Surrogate-model predictions

estimated r2SCAN gives Sr hopping via vacancies in AlN (P63mc) (wurtzite, on Al's site, paired with a vacancy of Al, charge -4) an energy barrier for diffusion (excluding formation) of 2.97 eV. ML-HSE06 predicts that the +6 state of the interstitial Te atom in LiTaO3 (rhombohedral) has an activation energy for migration of 4.11 eV. estimated r2SCAN predicts that vacancy-mediated Mo diffusion in SiC (P63mc) (4H, on C's site, paired with a vacancy of C, charge +1) has a migration barrier of 5.42 eV. estimated r2SCAN gives the Te_O-V_O pair [0] in SiO2 (P3221) (α-quartz) an activation energy for migration of 4.76 eV. ML-estimated r2SCAN predicts that Lu in interstitial configuration, q = +3 in GaSb (F-43m) (zinc-blende) has a migration barrier of 1.44 eV. estimated r2SCAN gives Sb atom at an interstitial site with charge +1 in ZnSe (zinc-blende) a migration enthalpy of 0.66 eV. surrogate HSE06 predicts that Sn interstitial, q = 0 in TiO2 (rutile) has a migration enthalpy of 1.23 eV.